Crystal, Symmetry, Method, Bulk modulus [GPa]
PtAuAl2, P4mm, ML-DFT-r2SCAN, 155
LaTi2NbN4, R-3m, ML-DFT-r2SCAN, 238